Values estimated by a neural network for real and hypothetical materials (not first-principles results)

With ML-r²SCAN, we obtain for C4 Cr1 Sc3 (space group No. 194) a bulk modulus of 166 GPa.